# Properties predicted by machine learning for known or invented materials

## cubic GeTe (Fm3̄m, No. 225), neutral germanium-site vacancy, Ge-rich
ML-r2SCAN results
defect formation energy: -0.21 eV

## ZnAl2SnN4 (I-42m), neutral N vacancy, N-rich
ML-r2SCAN results
defect formation energy: 3.19 eV

## rhombohedral Ca₂PbZrO₆ (R3, No. 146), neutral oxygen-site vacancy, O-rich
ML-r2SCAN results
defect formation energy: 2.67 eV

## triclinic Si₄B₄O₇N₄H₂ (P1̄, No. 2), neutral silicon-site vacancy, Si-rich
ML-r2SCAN results
defect formation energy: 9.48 eV

## Sc8As4S3 (C2/m), neutral S vacancy, S-rich
ML-r2SCAN+rVV10 results
defect formation energy: 4.86 eV

## HfTi3C4 (R-3m), neutral C vacancy, C-rich
ML-r2SCAN results
defect formation energy: 0.63 eV

## La2AgAsS6 (Pmna), neutral S vacancy, S-rich
ML-r2SCAN results
defect formation energy: 0.43 eV

## rhombohedral BaTcO₃ (R3̄m, No. 166), neutral oxygen-site vacancy, O-rich
ML-r2SCAN results
defect formation energy: 4.38 eV